# Output of a DFT surrogate for real and hypothetical materials (not calculations)

## Si(100)/Pd3P interface
ML-r²SCAN results
interface energy: 0.10 J/m2